Estimates for ideal, clean interfaces

ML-r²SCAN+rVV10 predicts that a tetragonal Cr₅B₃(101)/cubic Co₂MnGa(110) stack has a work of separation (WoS) of 4.9 J m-2.
ML-r²SCAN+rVV10 gives a hexagonal MoC(11-20)/β′-TaRu(101) stack a work of separation (WoS) of 4.6 J m-2.
ML-r²SCAN+rVV10 predicts that a cubic TiRu(100)/tetragonal SrHCl(001) stack (remark: this method failed a lab check: work of separation) has a work of separation (WoS) of 0.8 J m-2.
ML-r²SCAN+rVV10 gives a tetragonal MgF₂(110)/monoclinic YNbO₄(22-1) stack a work of separation (WoS) of 0.9 J m-2.